{"compound": "(131)-oriented Bi2Mg7NiO11 surface", "space_group": "Aem2", "system": "from the bulk band edges", "method": "ML-HSE06", "ionisation energy [eV]": 4.82}